interface between Al(001) and Mo-terminated MoB2(0001) (rhombohedral MoB2 type) by ML-r2SCAN+rVV10 (remark: this method failed a lab check) → work of separation 4.23 J/m^2
B28H30N4O2S2 in #2 by ML-r2SCAN+rVV10 → average electron effective mass 6.7 m₀